At the ML-r²SCAN level, amorphous Fe75Si14S11 (remark: a learned potential made the glass; the modulus is about 15% above a fully relaxed glass's) shows a modulus of elasticity in tension of 138 GPa.
According to ML-r²SCAN, melt-quenched amorphous Co44Ni25Fe11B20 (remark: a learned potential made the glass; the modulus is about 15% above a fully relaxed glass's) has a modulus of elasticity in tension of 162 GPa.
According to ML-r2SCAN+rVV10, glassy Zr0.79Hf0.21O1.381N0.413 (remark: a learned potential made the glass) has a modulus of elasticity in tension of 149 GPa.
At the ML-r2SCAN+rVV10 level, glassy 45.8Al2O3·41.1La2O3·13.1SiO2 (remark: a learned potential made the glass) shows a modulus of elasticity in tension of 93 GPa.
According to ML-r2SCAN+rVV10, amorphous W64Zr36 oxynitride with 11% N (remark: a learned potential made the glass) has a modulus of elasticity in tension of 67 GPa.
At the ML-r²SCAN level, melt-quenched amorphous Ca65Cu32Hf3 (remark: a learned potential made the glass; the modulus is about 15% above a fully relaxed glass's) shows a modulus of elasticity in tension of 23.4 GPa.
At the ML-r2SCAN+rVV10 level, glassy 86.4ZrO2·7.4La2O3·6.2Y2O3 (remark: a learned potential made the glass) shows a modulus of elasticity in tension of 127 GPa.
According to ML-r2SCAN+rVV10, glassy Cu11Si89 (mass density 2.604 g cm⁻³) (remark: a learned potential made the glass) has a modulus of elasticity in tension of 130 GPa.
According to ML-r2SCAN+rVV10, amorphous Ti59Nb41 oxynitride with 16% N (remark: a learned potential made the glass) has a modulus of elasticity in tension of 121 GPa.
According to ML-r2SCAN+rVV10, glassy 46.5HfO2·45.4ZrO2·8.1La2O3 (remark: a learned potential made the glass) has a modulus of elasticity in tension of 130 GPa.
According to ML-r2SCAN+rVV10, glassy Ga5Si15Te34Se46 (remark: a learned potential made the glass) has a modulus of elasticity in tension of 15.9 GPa.
At the ML-r2SCAN+rVV10 level, glassy 51.1ZrO2·26.1GeO2·8.7La2O3·14.1HfO2 (remark: a learned potential made the glass) shows a modulus of elasticity in tension of 111 GPa.
According to ML-r2SCAN+rVV10, amorphous Al78Si16B6 oxynitride with 34% N (remark: a learned potential made the glass) has a modulus of elasticity in tension of 175 GPa.
According to ML-r2SCAN+rVV10, glassy HfO0.918N0.721 (remark: a learned potential made the glass) has a modulus of elasticity in tension of 166 GPa.
According to ML-r2SCAN+rVV10, amorphous Hf77Zr23 oxynitride with 40% N (remark: a learned potential made the glass) has a modulus of elasticity in tension of 161 GPa.
At the ML-r2SCAN+rVV10 level, glassy In0.67Zr0.19B0.14O0.953N0.428 (remark: a learned potential made the glass) shows a modulus of elasticity in tension of 107 GPa.